Estimates for ideal, clean interfaces

Q: What does ML-estimated r2SCAN+rVV10 give for an Au (001) coating on rock salt-structured VN (001) (remark: this method has passed no lab check, and failed one on pairs that react)?
A: The interfacial cleavage energy is 1.6 J m⁻².

Task: estimate the ML-estimated r2SCAN+rVV10 result for hexagonal YCu₅ (0001) on rhombohedral GaF₃ (0001) (remark: this method failed a lab check: work of separation).
Answer: work of separation (WoS) 2.89 J m⁻²

Q: What does ML-estimated r2SCAN+rVV10 give for orthorhombic CoB (210) on cubic ScSe (100)?
A: The work of separation (WoS) is 2.38 J m⁻².

Q: What does ML-estimated r2SCAN+rVV10 give for R-3m Ti8C5(01-12) on Fd-3m LaMg2(100)?
A: The work of separation (WoS) is 2.19 J m⁻².